These calculated values have been blurred a little, so none is exact.

Within approximate r²SCAN, the upper bound on the 3D migration barrier for Br migration by the interstitial mechanism in GeO2 (P3121, α-quartz, charge -1) comes to about 1.1 eV.
Modelling the aluminum–oxygen complex (Al_Si–O_i) in β-Si3N4 with approximate HSE06, one finds that the metastable double acceptor level (-1/-2) above Ev is 3.53 eV.
As for cubic SrTiO3 (110)/cubic TlBr (110), the interfacial work of separation with approximate r²SCAN+rVV10 comes out at 0.8 J/m².
In the case of monoclinic NbTe2 (20-1)/cubic TaC (100), the interfacial work of separation from approximate r²SCAN+rVV10 is 1.0 J/m².
Entry for the carbon–carbon complex (C_i–C_i) in 4H-SiC (P6_3mc): approximate HSE06 binding energy Eb (positive means attraction) for neutral defects = about 5.15 eV.
For K solute in Mo at 400 K, the segregation energy at the most favorable site expected from approximate r²SCAN is about -2.5 eV.
The approximate PBE0 prediction for the transition level (+5/+3) above Ev of the nitrogen–tantalum complex (N_O–Ta_Hf) in monoclinic HfO2 (remark: the host may rearrange around N_O–Ta_Hf(+5)) is about 1.27 eV.
Turning to vacancy-assisted diffusion of substitutional nitrogen on oxygen sites in Al2O3 (R-3c, corundum, charge state +1), the approximate r²SCAN barrier to long-range migration in three dimensions amounts to about 2.50 eV.
For a system consisting of the phosphorus–vacancy complex (P_Si–V_Si) in beta-Si3N4 (P6_3/m) (remark: the host may rearrange around P_Si–v_Si(+1); P_Si–v_Si can rearrange into a lower defect; v_Si can rearrange into a lower defect), the approximate HSE06 binding energy Eb (positive means attraction) for P_Si^{+1} + V_Si^{0} ⇌ (P_Si-V_Si)^{+1} is 0.5 eV.
Note that the approximate r²SCAN lowest energy found at a separation of 4.67 Å relative to the nearest-neighbor pair (charge state 0) for the fluorine–indium complex (F_O–In_Sn) in tetragonal rutile SnO2 is about 0.5 eV.
For a system consisting of vacancy-assisted diffusion of substitutional lithium on beryllium sites in BeO (P6_3mc, wurtzite, charge state -3) (remark: The guest and the vacancy have formal charges of one sign, so they may repel, and be kept together only by the definition), the approximate r²SCAN Em in the (0 0 1) plane is 1.4 eV.
Estimated upper bound on the 3D migration barrier for diffusion of interstitial nitrogen in SrTiO3 (I4/mcm, tetragonal, charge state +3) (approximate r²SCAN): 0.53 eV.
In the approximate HSE06 description of the silicon–fluorine complex (Si_Ga–F_i) in wurtzite GaN (remark: F_i can rearrange into a lower defect), the binding energy Eb (positive means attraction) for neutral defects is about 2.90 eV.
Applied to diffusion of interstitial tungsten in SiC (P6_3mc, 4H, charge state 0), approximate r²SCAN gives the upper bound on the 3D migration barrier as about 3.57 eV.
We consider the Si0.5Ge0.5/Si(111) heterostructure with an interfacial Ge or Si atom replaced by Te (1.95 × 10¹⁴ atoms per square centimeter) (remark: the alloy is an ordered stand-in), for which the approximate r²SCAN energy change on moving the impurity from the main interface site to a substitutional site in the third atomic layer of Si is about 0.02 eV.
With approximate HSE06, the segregation energy from bulk Si for C in place of Ge or Si at the interface of Si0.75Ge0.25 on Si(001) (1.69×10¹⁴ per cm²) (remark: the alloy is an ordered stand-in) is about -0.1 eV.
Next is a Σ5(210) grain boundary in Rh with S at interstitial site 1 and F at interstitial site 2, where approximate r²SCAN puts the grain boundary segregation energy per defect at about -2.25 eV.
